ML-r2SCAN+rVV10 predicts that hexagonal La (0001) on a MgSe (100) substrate (remark: this method failed a lab check) has a work of separation of 1.10 J/m².
ML-r2SCAN predicts that the (20-1) surface of Hf2Mn3Si (C2/m) has a work function of 3.59 eV.
ML-r2SCAN+rVV10 predicts that CuAl (11-2) on a Ba2Bi2O5 (100) substrate (remark: this method failed a lab check) has a work of separation of 1.32 J/m².
ML-r2SCAN predicts that the GaN (10-10)–Co2Si interface has an interface energy of 2.20 J/m².
ML-r2SCAN+rVV10 gives Be2AsI (I-42d, no. 122) a mean electron effective mass of 0.44 electron masses.
ML-r2SCAN predicts that a-Fe39N47Zr14 (remark: a learned potential made the glass) has a formation energy of -0.51 eV/atom.
ML-r2SCAN+rVV10 predicts that bilayer Sb2S3 (remark: this method failed a lab check) has a work of separation of 0.291 J/m².
ML-r2SCAN with HSE06 band edges predicts that the α-Ga2O3 (0001)–Ti3Ga interface (remark: this method failed a lab check) has an electron barrier of -0.08 eV.